Predictions of a model fitted to DFT for materials that may not exist (not first-principles results):

1. trigonal As2 Ca1 Mg2 (P-3m1): ML-r2SCAN+rVV10 (remark: without LO-TO splitting) ω_max(Γ) 287 1/cm
2. Ta2PtS6 bilayer: ML-r2SCAN+rVV10 (remark: this method failed a lab check) interfacial work of separation 0.342 J/m^2
3. glassy tellurium-selenium (36 at.% Te and 64 at.% Se): ML-r2SCAN+rVV10 (remark: a learned potential made the glass) Young's modulus 15.3 GPa
4. AlN (10-10) covered by NbSi2: ML-r2SCAN interfacial energy 2.61 J/m^2
5. orthorhombic Ho2 Ni2 Pb1 (Cmmm): ML-r2SCAN intraband plasma frequency 4.68 eV
6. triclinic Cd(NH3)4C2O4 (P-1): ML-r2SCAN and r2SCAN+rVV10 low-frequency dielectric constant 4.65
7. Pt3Sn (111)/MgO (110): ML-r2SCAN+rVV10 with HSE06 band edges ΦBn 3.46 eV
8. Ge (111) covered by RhBi2: ML-r2SCAN with HSE06 band edges (remark: this method failed a lab check) ΦBn 0.64 eV